Approximate values from a learned model for possibly hypothetical materials (not first-principles results):

ML-r2SCAN run on TaNa₃O₄ (space group C2/c), (1 1 0) surface, from the bulk band edges finished: E_vac − E_VBM = 4.89 eV
ML-r2SCAN+U run on VMgBiO₅ (space group P-1), (0 1 0) surface, from the bulk band edges finished: E_vac − E_VBM = 7.82 eV
ML-HSE06 run on Ba₃Te₂O₇ (space group C2/c), (1 1 0) surface, from the bulk band edges finished: E_vac − E_VBM = 5.19 eV
ML-HSE06 run on Mn₂MgSr₃O₈ (space group Cmm2), (1 1 1) surface, from the bulk band edges finished: E_vac − E_VBM = 5.42 eV
ML-HSE06 run on Nd3NiSnS7 (space group P63), (10-10) surface, from the bulk band edges (remark: 4f levels left out) finished: E_vac − E_VBM = 5.81 eV
ML-HSE06 run on GaAgO₂ (space group P6₃/mmc), (20-21) surface, from the bulk band edges finished: E_vac − E_VBM = 6.07 eV
ML-HSE06 run on Nb₄SnSr₆O₁₈ (space group R-3m), (10-11) surface, from the bulk band edges finished: E_vac − E_VBM = 6.62 eV
ML-r2SCAN+rVV10 run on AgKGeF₆ (space group Cc), (0 1 0) surface, from the bulk band edges finished: E_vac − E_VBM = 6.75 eV
ML-r2SCAN run on V8FeO7F21 (space group P63/m), (21-30) surface, from the bulk band edges finished: E_vac − E_VBM = 7.23 eV
ML-HSE06 run on Li2CaThS4 (space group P2/m), (101) surface, from the bulk band edges finished: E_vac − E_VBM = 5.98 eV
ML-r2SCAN run on C₁₅H₁₃NO₄ (space group P-1), (1 0 0) surface, from the bulk band edges finished: E_vac − E_VBM = 5.44 eV
ML-r2SCAN+U run on Au₂MnTeO₆ (space group C2), (2 1 0) surface, from the bulk band edges finished: E_vac − E_VBM = 6.14 eV